Properties predicted by machine learning for known or invented materials (not first-principles results).

Crystal; Symmetry; Case; Theory; Direction-averaged surface stress (tensile positive) [N/m]
monoclinic Mn2Ta5O12(100) surface; C2/m; -; ML-r2SCAN; -1.05
orthorhombic CdSiAsP(101) surface; I212121; -; ML-r2SCAN; 1.93
tetragonal FePa2U2Se8(211) surface; P4/mmm; -; ML-r2SCAN; 0.86
trigonal Zn2Au2MgHf(10-10) surface; P-3m1; -; ML-r2SCAN; 1.46
hexagonal Mg5HoLa3(11-20) surface; P63/mcm; -; ML-r2SCAN+rVV10; 0.45
tetragonal In3Ca5O(112) surface; I4/mcm; -; ML-r2SCAN+rVV10; 0.38
UGeSe; P4/nmm; (101) surface; ML-r2SCAN; 1.09
orthorhombic Y3SbTe2(103) surface; Immm; -; ML-r2SCAN+rVV10; 1.43
monoclinic nickel metaphosphate(110) surface; C2/c; -; ML-r2SCAN; 0.48
cubic cesium antimonide(100) surface; Fm-3m; -; ML-r2SCAN+rVV10; 0.46
hexagonal Sc8LuPO2(21-31) surface; P6/mmm; -; ML-r2SCAN; 0.87
orthorhombic TcV2(201) surface; Cmmm; -; ML-r2SCAN; 2.74
Li2TeSeS2; Cc; (010) surface; ML-r2SCAN+rVV10; 0.09
NiMnSc2O6; P21/c; (010) surface; ML-r2SCAN+U; 0.87
Hf4CAs3; P2/c; (011) surface; ML-r2SCAN; 1.13
rhombohedral Pt3La(11-20) surface; R-3m; -; ML-r2SCAN; 1.82